HfCa4Ru5 (Pmma, orthorhombic) by ML-DFT (r2SCAN) → plasma energy 4.2 eV
Ni2MnSi (I4/mmm, tetragonal) by ML-DFT (r2SCAN) → plasma energy 5.4 eV
Ca2Pt4Ga3As (P-4m2, tetragonal) by ML-DFT (r2SCAN) → plasma energy 4.1 eV
CaMg2Cu3 (P6_3/mmc, hexagonal) by ML-DFT (r2SCAN) → plasma energy 5.7 eV
Hf6CoSn2 (P-62m, hexagonal) by ML-DFT (r2SCAN) → plasma energy 3.7 eV
Pd19Bi12 (C2) by ML-DFT (r2SCAN) → plasma energy 2.7 eV
La3CuZn2 (Cmmm, orthorhombic) by ML-DFT (r2SCAN) → plasma energy 3.9 eV
Co3Ga2 (I4/mmm, tetragonal) by ML-r²SCAN, from the Fermi surface → mean plasma frequency 5.6 eV